Rough figures, taken from calculations and perturbed at random.

For the metastable trap level Et − Ev (+/0) of a complex of H in an interstitial position and a N-site vacancy in GaN, approximate DFT-r2SCAN yields about 1.8 eV.
Applied to a complex of F in an interstitial position and Sc replacing Zr in monoclinic ZrO₂ (P2₁/c) (remark: Sc_Zr–F_i(0) can rearrange into a lower defect; the host may rearrange around Sc_Zr–F_i(0); Sc_Zr–F_i can rearrange into a lower defect), approximate PBE0 gives the metastable trap level Et − Ev (0/−) as 1.73 eV.
In this work, the metastable trap level Et − Ev (3+/2+) for In on Hf's site next to S on O's site in monoclinic HfO2 (P21/c) (remark: a level of In_Hf–S_O may be missing) at the approximate DFT-HSE06 level is about 2.25 eV.
[approximate DFT-HSE06] The metastable trap level Et − Ev (+/0) for a complex of H in an interstitial position and an O-site vacancy in HfO₂ (Pca2₁) (remark: the atom fills the vacancy) is about 5.2 eV.
The approximate DFT-r2SCAN value of the metastable trap level Et − Ev (2+/+) for a complex of P replacing Si and C replacing O in quartz (SiO₂) (P3₂21) is about -0.22 eV.
